Estimates for ideal, clean interfaces

| Compound | Theory | Remark | Work of separation [J/m²] |
|---|---|---|---|
| hexagonal SrAs(10-10) on a tetragonal Ba₂SnO₄(001) substrate | ML-estimated r2SCAN+rVV10 | - | 0.6 |
| Fm-3m Cu(111) on Pm-3m LaSn3(111) | ML-estimated r2SCAN+rVV10 | - | 2.2 |
| In(101)/IrSi(011) (MnP type) | ML-estimated r2SCAN+rVV10 | this method has passed no lab check, and failed one on pairs that react | 1.9 |
| cubic Ni(111) on a cubic BaSnO₃(110) substrate | ML-estimated r2SCAN+rVV10 | this method failed a lab check: work of separation | 2 |